{"compound": "monoclinic YNpTa2V4H2O15", "space_group": "No. 14", "method": "ML-r2SCAN meta-GGA", "electron effective mass [mₑ]": 9.8}